Approximate values from a learned model (not simulated directly).

PdIrFe2 (space group P4/mmm, No. 123); ML-r2SCAN; free-carrier plasma frequency 4.30 eV
LaCo5Ga7 (space group Pnma); ML-r2SCAN; free-carrier plasma frequency 2.10 eV